P-3m1 HfS2(0001) on Fm-3m BaF2(110) / ML-r²SCAN+rVV10 (remark: this method failed a lab check) / work of separation 0.22 J/m²
R-3m bismuth(0001)/F-43m zinc telluride (110) / ML-r²SCAN+rVV10 (remark: this method failed a lab check) / work of separation 0.25 J/m²